Estimated by a model fitted to DFT

surrogate HSE06 gives a F(P)-Al(In) pair in InP (remark: shallow levels aren't counted) a (2+/0) transition level above the valence band of 0.94 eV.
ML-HSE06 gives In on Al's site next to interstitial C in alpha-Al2O3 (R-3c) (remark: shallow levels aren't counted) a (3-/4-) transition level above the valence band of 8.11 eV.
ML-HSE06 gives a Mn(i)-Sc(Si) pair in 4H-SiC (P6_3mc) (remark: shallow levels aren't counted) a (1+/0) donor level above the valence band of 1.65 eV.
estimated HSE06 gives a Na(Al)-In(Al) pair in AlN (remark: shallow levels aren't counted) a (0/1-) acceptor level above the valence band of 1.23 eV.
surrogate HSE06 gives a Si(In)-Mo(In) pair in bixbyite In2O3 (Ia-3) (remark: shallow levels aren't counted) a (3+/2+) triple donor level above the valence band of 2.28 eV.
ML-estimated HSE06 gives an Y(Ga)-K(Ga) pair in GaAs (remark: shallow levels aren't counted) a (1-/2-) double acceptor level above the valence band of 0.57 eV.
surrogate HSE06 gives an O(i)-K(i) pair in β-Ga2O3 (C2/m) (remark: shallow levels aren't counted) a (1+/1-) transition level above the valence band of 2.67 eV.
estimated HSE06 gives a Si(Ga)-Ba(Zn) pair in ZnGaInO4 (P2/m) (ordered alloy phase) (remark: shallow levels aren't counted) a (2+/1+) double donor level above the valence band of 0.29 eV.
ML-HSE06 gives a Cl(i)-Sn(Ge) pair in tetragonal GeO2 (remark: shallow levels aren't counted) a (2+/1+) double donor level above the valence band of 0.24 eV.
surrogate HSE06 predicts that a Cd(Hf)-Al(Hf) pair in monoclinic HfO2 (P2_1/c) (remark: shallow levels aren't counted) has a (0/1-) acceptor level above the valence band of 0.87 eV.
ML-HSE06 predicts that a Cr(i)-Mo(B) pair in BN (F-43m) (remark: shallow levels aren't counted) has a (0/1-) acceptor level above the valence band of 4.92 eV.
ML-HSE06 predicts that a Ta(Al)-Nb(La) pair in rhombohedral AlLaO3 (remark: shallow levels aren't counted) has a (2+/1+) double donor level above the valence band of 4.3 eV.
ML-HSE06 predicts that a Na(i)-Mo(Ga) pair in GaN (remark: shallow levels aren't counted) has a (3+/2+) triple donor level above the valence band of 1.02 eV.
ML-estimated HSE06 predicts that C on O's site next to Hf on Sr's site in tetragonal SrTiO3 (I4/mcm) (remark: shallow levels aren't counted) has a (6+/2+) transition level above the valence band of 2.55 eV.
ML-predicted HSE06 gives a Cl(i)-C(Ce) pair in ceria (CeO2) (Fm-3m) (remark: shallow levels aren't counted) a (5+/4+) transition level above the valence band of 0.25 eV.
ML-estimated HSE06 gives a K(i)-V(Si) pair in β-Si3N4 (remark: shallow levels aren't counted) a (0/1-) acceptor level above the valence band of 1.03 eV.
surrogate HSE06 gives a Cl(Ge)-As(Ge) pair in Ge (remark: shallow levels aren't counted) a (1+/0) donor level above the valence band of 0.46 eV.
ML-estimated HSE06 predicts that a La(Si)-Ca(Si) pair in zircon-type ZrSiO4 (remark: shallow levels aren't counted) has a (2-/3-) triple acceptor level above the valence band of 2.39 eV.
surrogate HSE06 predicts that a Li(Si)-Fe(Si) pair in alpha-quartz SiO2 (P3_221) (remark: shallow levels aren't counted) has a (1-/2-) double acceptor level above the valence band of 3.55 eV.
estimated HSE06 predicts that an O(Si)-In(Ge) pair in zinc-blende Si0.5Ge0.5 (ordered alloy phase) (remark: shallow levels aren't counted) has a (1+/0) donor level above the valence band of 0.52 eV.
ML-predicted HSE06 predicts that B on Zr's site next to interstitial F in HfZrO4 (Pc) (an ordered alloy) (remark: shallow levels aren't counted) has a (2-/4-) transition level above the valence band of 5.43 eV.
ML-predicted HSE06 gives a S(O)-Al(Hf) pair in HfSiO4 (I4_1/amd) (remark: shallow levels aren't counted) a (1+/1-) transition level above the valence band of 2.23 eV.
ML-estimated HSE06 gives a H(i)-As(Mg) pair in MgO (remark: shallow levels aren't counted) a (0/1-) acceptor level above the valence band of 5.41 eV.
ML-estimated HSE06 gives a V(P)-C(Ga) pair in GaP (remark: shallow levels aren't counted) a (2+/1+) double donor level above the valence band of 0.92 eV.